formula & method & remark & threshold shift [V] \\
\hline
amorphous SiO2/HfO2 with an oxide layer of 75% Al and 25% Cs & ML-DFT (r2SCAN) & a learned potential made the glass; this method failed a lab check; the HfO2 is largely crystalline & -0.53 \\
amorphous SiO2/HfO2 with an oxide layer of 50% Dy and 50% Ca & ML-DFT (r2SCAN) & a learned potential made the glass; this method failed a lab check; the HfO2 is largely crystalline & -0.67 \\
amorphous SiO$_2$/HfO$_2$ with a mixed-oxide dipole layer (50% Pb, 50% Zr) & ML-DFT (r2SCAN) & a learned potential made the glass; this method failed a lab check; the HfO2 is largely crystalline & -0.53 \\
a-SiO$_2$/(La,Sc)O$_x$/a-HfO$_2$ (interlayer with La:Sc = 50:50 and 3.6×10¹⁴ cations cm⁻²) & ML-DFT (r2SCAN) & a learned potential made the glass; this method failed a lab check; the HfO2 is largely crystalline & -0.42 \\
amorphous SiO$_2$/HfO$_2$ with a mixed-oxide dipole layer (75% W, 25% Tc) & ML-DFT (r2SCAN) & a learned potential made the glass; this method failed a lab check; the HfO2 is largely crystalline & -0.22 \\
amorphous SiO2/HfO2 with an oxide layer of 75% Zr and 25% W & ML-DFT (r2SCAN) & a learned potential made the glass; this method failed a lab check; the HfO2 is largely crystalline & -0.12 \\
amorphous SiO2/HfO2 with an oxide layer of 50% Ce and 50% Te & ML-DFT (r2SCAN) & a learned potential made the glass; this method failed a lab check; the HfO2 is largely crystalline & -0.63 \\
amorphous SiO2/HfO2 with an oxide layer of Na & ML-DFT (r2SCAN) & a learned potential made the glass; this method failed a lab check; the HfO2 is largely crystalline & -1.63 \\
amorphous SiO$_2$/HfO$_2$ with a mixed-oxide dipole layer (75% Ce, 25% Sc) & ML-DFT (r2SCAN) & a learned potential made the glass; this method failed a lab check; the HfO2 is largely crystalline & -0.44 \\
amorphous SiO2/HfO2 with an oxide layer of 75% B and 25% Ge & ML-DFT (r2SCAN) & a learned potential made the glass; this method failed a lab check; the HfO2 is largely crystalline & -0.15 \\
amorphous SiO$_2$/HfO$_2$ with a mixed-oxide dipole layer (75% V, 25% Yb) & ML-DFT (r2SCAN) & a learned potential made the glass; this method failed a lab check; the HfO2 is largely crystalline & -0.15 \\
amorphous SiO2/HfO2 with an oxide layer of 50% La and 50% Zr & ML-DFT (r2SCAN) & a learned potential made the glass; this method failed a lab check; the HfO2 is largely crystalline & -0.40 \\
amorphous SiO$_2$/HfO$_2$ with a mixed-oxide dipole layer (75% Al, 25% Sn) & ML-DFT (r2SCAN) & a learned potential made the glass; this method failed a lab check; the HfO2 is largely crystalline & 0.09 \\
amorphous SiO$_2$/HfO$_2$ stack with a layer of tantalum oxide at a cation areal density of 3.6×10¹⁴ cm⁻² & ML-DFT (r2SCAN) & a learned potential made the glass; this method failed a lab check; the HfO2 is largely crystalline & -0.22 \\
amorphous SiO2/HfO2 with an oxide layer of 75% Ac and 25% Bi & ML-DFT (r2SCAN) & a learned potential made the glass; this method failed a lab check; the HfO2 is largely crystalline & -0.74 \\
amorphous SiO$_2$/HfO$_2$ with a mixed-oxide dipole layer (75% Sr, 25% Nb) & ML-DFT (r2SCAN) & a learned potential made the glass; this method failed a lab check; the HfO2 is largely crystalline & -0.96 \\